Estimated by a model fitted to DFT

* monoclinic ZrO2 (P21/c), Co_i-O_i pair: surrogate HSE06 (remark: shallow levels aren't counted) E(0/-1) − E_VBM 3.22 eV
* cuprite Cu2O, substitutional Cd on the Cu sublattice paired with a H_i interstitial: estimated HSE06 (remark: shallow levels aren't counted) (+2/+1) level measured from the valence band maximum 0.11 eV
* zinc-blende GaAs (F-43m), one Cl atom in an interstitial position as a nearest neighbour of the Re-on-Ga substitution: ML-predicted HSE06 (remark: shallow levels aren't counted) ε(+2/+1) − E_V 0.11 eV
* crystalline InGaZnO4, with Ga and Zn ordered in rows, Ag-on-In substitution directly beside one Ta atom in place of a host In atom: ML-estimated HSE06 (remark: shallow levels aren't counted) thermodynamic +1/0 level above the valence band 0.81 eV
* zinc-blende AlAs, complex of one Co atom in an interstitial position and the Be_i defect at nearest-neighbour separation: ML-predicted HSE06 (remark: shallow levels aren't counted) position of the +1/0 level above the VBM 1.97 eV
* wurtzite ZnO, F on O's site next to interstitial Fe: ML-HSE06 (remark: shallow levels aren't counted) +2/+1 ionization level above the VBM 1.87 eV
* alpha-Al2O3 (R-3c), vacancy of O next to interstitial Na: ML-predicted HSE06 (remark: shallow levels aren't counted) +1/0 ionization level above the VBM 6.56 eV
* HfO2 (Pca21), complex of a La atom occupying a Hf site and an O atom at an interstitial site: surrogate HSE06 (remark: shallow levels aren't counted) +2/+1 level relative to the VBM 0.61 eV
* HfZrO4 (Pc), O_Zr-V_O complex, an ordered alloy: ML-HSE06 (remark: shallow levels aren't counted) +2/0 ionization level above the VBM 2.73 eV
* 2H-WSe2, one F atom in an interstitial position and one N atom in an interstitial position on neighbouring sites: ML-estimated HSE06 (remark: shallow levels aren't counted) transition level above valence band (0/-1) 1.25 eV
* B1 MgO, Ge on Mg's site next to Sc on Mg's site: estimated HSE06 (remark: shallow levels aren't counted) transition level for +1/-1 relative to the VBM 5.53 eV
* α-quartz SiO2 (P3221), bromine at an oxygen site paired with a potassium interstitial: ML-estimated HSE06 (remark: shallow levels aren't counted) 0/-2 level relative to the VBM 7.45 eV